Machine-learning estimates, not calculations

crystal, theory, remark, work per unit area to separate the interface into two free surfaces [J/m^2]
ScTe(10-10) [P6_3/mmc] on V3B4(110) [Immm], ML-estimated r2SCAN+rVV10, -, 1.4
Ag2F(10-10) [P-3m1] on Hf(0001) [P6_3/mmc], ML-estimated r2SCAN+rVV10, -, 4.3
Pr2O2S(0001) [P-3m1] on WSe2(0001) [P6_3/mmc], ML-estimated r2SCAN+rVV10, -, 0.4
Co2Al9(001) [P2_1/c] on PbF2(110) [Fm-3m], ML-estimated r2SCAN+rVV10, this method failed a lab check: work of separation, 0.9